Estimates, from a fitted model

ML-estimated mean atomic volume [Å³]
Ca9 Mn1 Na1 P7 S28 | 22.9
Cu1 Ge3 O9 Sr2 | 14.08
(NH4)2SnI6 | 22.3
Ni2 O4 Pd1 | 10.28
BaTb2H16C4O | 10.09
Gd1 O3 Rh1 | 11.63
KPH4NO3F | 11.09
Pt3 Si9 Yb2 | 16.73
SmV0.98Sb0.02O4 | 14.04
C3 Cs1 Hg1 N3 O3 | 17.70
Cu1 Dy2 O6 Pd1 | 11.86
Ba1 F1 Fe1 S2 | 20.8
Fe0.25Co0.75O2 | 10.67
I1 Mn1 Se3 | 28.0
Ta4 Zr5 | 20.9
TiNi4Te5Cl4O14 | 15.61
F5 O11 Rh6 Sc1 Sr3 | 12.13
Ba1 Ca6 F29 Fe1 Zr3 | 13.67
Ag3 Cr2 F14 | 13.51
Ba2Eu2Bi2O | 33.0
Zr5B2Br9 | 24.6
Cd1 Hf1 | 21.0
Nd2CrO6 | 13.74
Y3CrCo7 | 15.05